Rough figures, taken from calculations and perturbed at random

* La2O3 (P-3m1), In on the La site paired with a La vacancy in the -3 charge state, hexagonal: approximate r2SCAN energy barrier for diffusion (excluding formation) (within the (0 0 1) plane) 1.58 eV
* TiO2 (P42/mnm), Cl migration by the vacancy mechanism, rutile, on O's site, paired with a vacancy of O, charge +3: approximate r2SCAN migration barrier (in all three dimensions) 1.51 eV
* GeO2, interstitial Hf [+4], α-quartz: approximate HSE06 migration barrier (along [0 0 1]) 1.13 eV
* wurtzite GaN (P63mc), Si_Ga substitution beside Sc in place of one Ga atom: approximate HSE06 charge-neutral pair binding energy 0.2 eV